## ZrMo$_{2}$ in contact with zinc oxide (0001)
ML-r²SCAN with HSE06 band edges results
remark: this method failed a lab check
electron barrier: -0.29 eV

## I41/amd YSi2(001) on P63/mmc Nd(0001)
ML-r²SCAN+rVV10 results
remark: this method failed a lab check
work of separation: 2.74 J/m²

## Ni$_{4}$ScZn$_{5}$ [P4/mmm, tetragonal]
ML-r²SCAN results
plasma frequency: 4.74 eV

## LiCl·H$_{2}$O [Cmcm, orthorhombic]
ML-r²SCAN results
electronic permittivity: 2.56

## Y$_{3}$Ge$_{4}$(001)/rhombohedral gallium oxide (0001) contact
ML-r²SCAN+rVV10 with HSE06 band edges results
remark: this method failed a lab check
electron barrier: 0.47 eV

## AgCaPb [P6$_{3}$/mmc, hexagonal]
ML-PBEsol results
energy of formation: -0.40 eV per atom

## Ag$_{2}$NbO$_{3}$(10-10) surface [P31m, trigonal]
ML-r²SCAN results
surface energy: 0.64 J/m²

## Au$_{2}$BaTe$_{2}$(011) surface [Pnma, orthorhombic]
ML-r²SCAN+rVV10 results
surface energy: 0.52 J/m²

## Cr2FeAs3O6F18 [Cmce]
ML-r²SCAN+U+rVV10 results
energy of formation: -2.21 eV per atom

## BaO$_{2}$Se$_{2}$SrZn$_{2}$ [P3m1, trigonal], La-on-Ba substitution
ML-DD-RSH-CAM results
remark: further charges may be stable
transition level above valence band (+1/0): 3.97 eV

## Ag2SeO4 [Cm]
ML-HSE06, on the structure from r²SCANh results
electronic permittivity in HSE06: 3.52

## Ge$_{3}$Rh$_{2}$Te$_{3}$(11-20) surface [R-3, rhombohedral]
ML-r²SCAN results
surface energy: 0.97 J/m²